{"compound": "SO2 (sulfur(IV) oxide)", "space_group": "P212121", "system": "(001) face, from the bulk band edges", "method": "ML-r2SCAN+rVV10", "electron affinity [eV]": 4.45}
{"compound": "GdTaO4(001) (P2/c) covered by PdAs2(100) (Pa-3)", "method": "ML-r2SCAN+rVV10", "shortest interfacial contact distance [Å]": 1.96}
{"compound": "Nb2AlN(0001) (P63/mmc) covered by PtSn2(111) (Fm-3m)", "method": "ML-r2SCAN+rVV10", "CPD [eV]": -0.49}
{"compound": "La2PdSiZn4", "space_group": "Amm2", "method": "ML-DFT-r2SCAN", "absorption cross section per unit volume of a small sphere in water from 400 to 700 nm [μm²/μm³]": 15.4}
{"compound": "Pd12RhB5", "space_group": "Immm", "method": "ML-DFT-r2SCAN", "minimum Drude plasma frequency over polarization directions [eV]": 3.44}
{"compound": "Hf12ZrC7", "space_group": "R-3", "system": "neutral Hf vacancy, Hf-rich", "method": "ML-DFT-r2SCAN", "ΔM_tot [Bohr magnetons]": 0.00}
{"compound": "In3GaO6", "space_group": "Ia-3", "system": "F on O's site", "method": "ML-DFT-HSE06", "remark": "further charges may be stable", "trap depth Ec − Et (1+/0) [eV]": 0.00}
{"compound": "La5Ru", "space_group": "C2/m", "method": "ML-DFT-r2SCAN", "DOS at EF with SOC [per eV per atom]": 0.98}
{"compound": "RhNi2FeZr4", "space_group": "P-3m1", "method": "ML-DFT-r2SCAN", "ρλ product along the best axis [×10⁻¹⁶ Ω m²]": 13.6}
{"compound": "film of CdS(10-10) (P63mc) on Si(100) (Fd-3m)", "method": "ML-r2SCAN+rVV10 with HSE06 band edges", "ΔEc (film relative to the substrate) [eV]": -0.28}
{"compound": "InZn3Cu4Ba2", "space_group": "P-4m2", "method": "ML-DFT-r2SCAN", "ΘD [K]": 166}
{"compound": "NaLaO2 (sodium lanthanum oxide)", "space_group": "R-3m", "system": "at T = 300 K", "method": "ML-DFT-r2SCAN", "frequency at 90% cumulative lattice thermal conductivity [1/cm]": 214}
{"compound": "GaPtSr2", "space_group": "P21/m", "method": "ML-DFT-r2SCAN", "light transmittance τv of a 10 nm layer [%]": 43.5}
{"compound": "CeGa4O8", "space_group": "C2/m", "method": "ML-r2SCAN with spin–orbit coupling", "spin-orbit-induced spin splitting in the conduction band [meV]": 0.0}
{"compound": "Y3Cu2Pd3", "space_group": "Cmcm", "method": "ML-DFT-r2SCAN", "cohesive energy [eV/atom]": 4.69}
{"compound": "BaGeIrO6", "space_group": "P-31c", "method": "ML-r2SCAN shifted to the HSE06 gap", "photon energy at which the direct absorption coefficient reaches 10 μm⁻¹ [eV]": 2.17}
{"compound": "Fe4Cu4Mg5", "space_group": "I4/m", "method": "ML-DFT-r2SCAN", "saturation magnetization [T]": 0.603}
{"compound": "MnGeF4", "space_group": "P-1", "method": "ML-r2SCAN+rVV10", "lattice vibrational free energy at 50 K [meV/atom]": 43.2}
{"compound": "ScTiInRhO2", "space_group": "P3m1", "method": "ML-DFT-r2SCAN", "lattice vibrational free energy at 1000 K [meV/atom]": -302}
{"compound": "Ag6SnCl12", "space_group": "R-3", "method": "ML-r2SCAN+rVV10", "density [g/cc]": 4.40}
{"compound": "BeTa3Ca2Sb3O18", "space_group": "P-31c", "method": "ML-DFT-r2SCAN", "gap to the next-higher conduction band [eV]": 0.08}
{"compound": "Ba3Sr2Ga5Sb", "space_group": "P4mm", "method": "ML-DFT-r2SCAN", "unscreened Drude plasma energy [eV]": 1.39}
{"compound": "AlAuIn2", "space_group": "P63/mmc", "method": "ML-DFT-r2SCAN", "minimum Drude plasma frequency over polarization directions [eV]": 6.37}
{"compound": "W3ZnSc2O13", "space_group": "C2/c", "method": "ML-DFT-HSE06", "predicted lowest direct bandgap [eV]": 4.83}
{"compound": "film of InSb(110) (F-43m) on BeSe(110) (F-43m), coincidence cell 2", "method": "ML-r2SCAN+rVV10 with HSE06 band edges", "ΔEc (film relative to the substrate) [eV]": -1.63}
{"compound": "Ge5AgSn3", "space_group": "P63/mcm", "method": "ML-DFT-r2SCAN", "largest phonon DOS gap [1/cm]": 0}
{"compound": "AlMgCsTe3", "space_group": "Cmcm", "method": "ML-HSE06+D3", "predicted lowest direct bandgap [eV]": 2.08}
{"compound": "GaSbTe", "space_group": "P21/c", "system": "(100) face", "method": "ML-DFT-r2SCAN", "scalar surface stress ½ Tr f (positive if tensile) [N/m]": 0.12}
{"compound": "InPd5Y12", "space_group": "Immm", "method": "ML-DFT-r2SCAN", "net magnetic moment μ [μB per atom]": 0.012}
{"compound": "Ta3Cu2GeHS11", "space_group": "I-4m2", "method": "ML-r2SCAN with spin–orbit coupling", "valence-band spin-splitting coefficient α [eV Å]": 0.0984}
{"compound": "AlCu5Pd4", "space_group": "R-3m", "method": "ML-r2SCAN+rVV10", "stiffness coefficient c33 [GPa]": 281}
{"compound": "a-Si0.91Nb0.09Ox", "method": "ML-r2SCAN with HSE06's shift", "remark": "a learned potential made the glass; this method failed a lab check", "index of refraction at 633 nm": 1.513}